{"compound": "tetragonal Fe4MnHf", "space_group": "P4/nmm", "method": "ML-r2SCAN meta-GGA", "product of electrical resistivity ρ and carrier mean free path λ [×10⁻¹⁶ Ω m²]": 16.4}
{"compound": "orthorhombic ZnAlAu3", "space_group": "Cmcm", "method": "ML-r2SCAN meta-GGA", "product of electrical resistivity ρ and carrier mean free path λ [×10⁻¹⁶ Ω m²]": 11.9}
{"compound": "orthorhombic Zn9Al2Ti3", "space_group": "Immm", "method": "ML-r2SCAN meta-GGA", "product of electrical resistivity ρ and carrier mean free path λ [×10⁻¹⁶ Ω m²]": 22.0}
{"compound": "monoclinic Cu2PtLa2", "space_group": "C2/m", "method": "ML-r2SCAN meta-GGA", "product of electrical resistivity ρ and carrier mean free path λ [×10⁻¹⁶ Ω m²]": 21.3}
{"compound": "monoclinic Rh6Zr2Si", "space_group": "C2/m", "method": "ML-r2SCAN meta-GGA", "product of electrical resistivity ρ and carrier mean free path λ [×10⁻¹⁶ Ω m²]": 15.5}
{"compound": "tetragonal Zn4Rh5Mn", "space_group": "P4/mmm", "method": "ML-r2SCAN meta-GGA", "product of electrical resistivity ρ and carrier mean free path λ [×10⁻¹⁶ Ω m²]": 11.6}
{"compound": "Dy2ScZn3", "space_group": "P4/nbm", "method": "ML-r2SCAN meta-GGA", "product of electrical resistivity ρ and carrier mean free path λ [×10⁻¹⁶ Ω m²]": 14.0}
{"compound": "triclinic Rh2Ni4Ga7Mg", "space_group": "P1", "method": "ML-r2SCAN meta-GGA", "product of electrical resistivity ρ and carrier mean free path λ [×10⁻¹⁶ Ω m²]": 18.1}
{"compound": "Ti3NbMn", "space_group": "C2/m", "method": "ML-r2SCAN meta-GGA", "product of electrical resistivity ρ and carrier mean free path λ [×10⁻¹⁶ Ω m²]": 13.8}
{"compound": "tetragonal Mg4Sc3La", "space_group": "P4/mmm", "method": "ML-r2SCAN meta-GGA", "product of electrical resistivity ρ and carrier mean free path λ [×10⁻¹⁶ Ω m²]": 21.1}
{"compound": "BaLaPdAu", "space_group": "Pmmn", "method": "ML-r2SCAN meta-GGA", "product of electrical resistivity ρ and carrier mean free path λ [×10⁻¹⁶ Ω m²]": 20.0}
{"compound": "orthorhombic AlAu2Ho2", "space_group": "Cmmm", "method": "ML-r2SCAN meta-GGA", "product of electrical resistivity ρ and carrier mean free path λ [×10⁻¹⁶ Ω m²]": 14.5}
{"compound": "monoclinic NiGeP4", "space_group": "P2_1/c", "method": "ML-r2SCAN meta-GGA", "product of electrical resistivity ρ and carrier mean free path λ [×10⁻¹⁶ Ω m²]": 49.6}
{"compound": "tetragonal Cu8Fe7Al2Mg8Sr4", "space_group": "P-4m2", "method": "ML-r2SCAN meta-GGA", "product of electrical resistivity ρ and carrier mean free path λ [×10⁻¹⁶ Ω m²]": 26.1}
{"compound": "tetragonal Ca2SbPd4Sn3", "space_group": "P-4m2", "method": "ML-r2SCAN meta-GGA", "product of electrical resistivity ρ and carrier mean free path λ [×10⁻¹⁶ Ω m²]": 15.3}
{"compound": "orthorhombic CuRuY", "space_group": "Imma", "method": "ML-r2SCAN meta-GGA", "product of electrical resistivity ρ and carrier mean free path λ [×10⁻¹⁶ Ω m²]": 12.5}
{"compound": "monoclinic La4Mg3Si5Sn4", "space_group": "C2/m", "method": "ML-r2SCAN meta-GGA", "product of electrical resistivity ρ and carrier mean free path λ [×10⁻¹⁶ Ω m²]": 36.4}
{"compound": "LaYCo2Si2C", "space_group": "Cm", "method": "ML-r2SCAN meta-GGA", "product of electrical resistivity ρ and carrier mean free path λ [×10⁻¹⁶ Ω m²]": 22.8}
{"compound": "orthorhombic FeCo3", "space_group": "Pnma", "method": "ML-r2SCAN meta-GGA", "product of electrical resistivity ρ and carrier mean free path λ [×10⁻¹⁶ Ω m²]": 8.4}
{"compound": "orthorhombic IrCo7Be4Sc2", "space_group": "Immm", "method": "ML-r2SCAN meta-GGA", "product of electrical resistivity ρ and carrier mean free path λ [×10⁻¹⁶ Ω m²]": 16.3}
{"compound": "Fe2Pd8Ir", "space_group": "C2/m", "method": "ML-r2SCAN meta-GGA", "product of electrical resistivity ρ and carrier mean free path λ [×10⁻¹⁶ Ω m²]": 15.1}
{"compound": "Y3Mg3AgAl2", "space_group": "P-62m", "method": "ML-r2SCAN meta-GGA", "product of electrical resistivity ρ and carrier mean free path λ [×10⁻¹⁶ Ω m²]": 25.4}
{"compound": "Pm5AlCrSi5", "space_group": "Pmmn", "method": "ML-r2SCAN meta-GGA", "product of electrical resistivity ρ and carrier mean free path λ [×10⁻¹⁶ Ω m²]": 43.6}
{"compound": "BaYRh2O5", "space_group": "P1", "method": "ML-r2SCAN+U", "product of electrical resistivity ρ and carrier mean free path λ [×10⁻¹⁶ Ω m²]": 50.1}
{"compound": "tetragonal Sn4AuPd3Sr2", "space_group": "P-4m2", "method": "ML-r2SCAN meta-GGA", "product of electrical resistivity ρ and carrier mean free path λ [×10⁻¹⁶ Ω m²]": 15.2}
{"compound": "monoclinic RhIrCo7GaTiTa", "space_group": "Cm", "method": "ML-r2SCAN meta-GGA", "product of electrical resistivity ρ and carrier mean free path λ [×10⁻¹⁶ Ω m²]": 19.0}
{"compound": "tetragonal Sn4K", "space_group": "I4/mmm", "method": "ML-r2SCAN meta-GGA", "product of electrical resistivity ρ and carrier mean free path λ [×10⁻¹⁶ Ω m²]": 19.0}
{"compound": "Ca12Rh5Co", "space_group": "C2/m", "method": "ML-r2SCAN+rVV10", "product of electrical resistivity ρ and carrier mean free path λ [×10⁻¹⁶ Ω m²]": 37.3}
{"compound": "monoclinic Ni7Ag4", "space_group": "C2/m", "method": "ML-r2SCAN meta-GGA", "product of electrical resistivity ρ and carrier mean free path λ [×10⁻¹⁶ Ω m²]": 9.9}
{"compound": "tetragonal Ir5Nb4Zr", "space_group": "P4/mmm", "method": "ML-r2SCAN meta-GGA", "product of electrical resistivity ρ and carrier mean free path λ [×10⁻¹⁶ Ω m²]": 6.9}
{"compound": "monoclinic Y6C2Te3Se", "space_group": "C2/m", "method": "ML-r2SCAN+rVV10", "product of electrical resistivity ρ and carrier mean free path λ [×10⁻¹⁶ Ω m²]": 29.8}
{"compound": "tetragonal Ru2Cu3TiO9", "space_group": "P-4m2", "method": "ML-r2SCAN meta-GGA", "product of electrical resistivity ρ and carrier mean free path λ [×10⁻¹⁶ Ω m²]": 45.3}